# A fitted model's guesses (not simulated directly)

CdCoGe [P4/nmm], (103) facet
functional: ML-DFT-r2SCAN
tensile surface stress averaged over directions: 0.72 N/m

TiV₂Tc₂Co [P4̄m2]
functional: ML-DFT-r2SCAN
interband ε2 (1.5 eV): 42.2